Estimated by a model fitted to DFT

When InP(110) [F$\bar{4}$3m] covered by AlInAs$_2$(112) [P$\bar{4}$m2] [zincblende (110)] is calculated with ML-predicted r²SCAN+rVV10, the work of separation is 1.7 J m-2. When Ba$_2$SnO$_4$(001) [I4/mmm] covered by PtCoO$_2$(0001) [R$\bar{3}$m] is calculated with ML-predicted r²SCAN+rVV10 (remark: this method failed a lab check: work of separation), the work of separation is 1.3 J m-2. We ran ML-predicted r²SCAN+rVV10 on PrMg(100) [Pm$\bar{3}$m] covered by MnPt(101) [P4/mmm] and found that its work of separation is 2.8 J m-2. We ran ML-predicted r²SCAN+rVV10 on Fm-3m Ir(100) on P-6m2 NbN(10-10) and found that its work of separation is 3.4 J m-2. When RbLuO$_2$(0001) [R$\bar{3}$m] covered by LaMg$_3$(111) [Fm$\bar{3}$m] is calculated with ML-predicted r²SCAN+rVV10 (remark: this method failed a lab check: work of separation), the work of separation is 0.2 J m-2. We ran ML-predicted r²SCAN+rVV10 on Pnma PtGe(001) on P21/m HfSe3(101) (remark: this method failed a lab check: work of separation) and found that its work of separation is 1 J m-2. When AgMg(110) on N-ended Ti3AlN(111) (antiperovskite structure) is calculated with ML-predicted r²SCAN+rVV10 (remark: this method has passed no lab check, and failed one on pairs that react), the work of separation is 2.2 J m-2. When Ti$_4$O$_5$(101) [I4/m] covered by Nb$_3$Te(111) [Pm$\bar{3}$n] is calculated with ML-predicted r²SCAN+rVV10, the work of separation is 3.4 J m-2. When GeO$_2$(10$\bar{1}$0) [P3$_1$21] covered by TiAl(101) [P4/mmm] is calculated with ML-predicted r²SCAN+rVV10 (remark: this method failed a lab check: work of separation), the work of separation is 3.6 J m-2. When P63/mmc TiSe(10-10) on Pnma ZrGe(001) is calculated with ML-predicted r²SCAN+rVV10, the work of separation is 1.3 J m-2. We ran ML-predicted r²SCAN+rVV10 on In$_2$Si$_2$O$_7$(110) [C2/m] covered by Ba$_2$SnO$_4$(001) [I4/mmm] and found that its work of separation is 0.8 J m-2. When Pm-3m TmTl(100) on P63/mcm Y5Ge3(10-10) is calculated with ML-predicted r²SCAN+rVV10, the work of separation is 2.4 J m-2.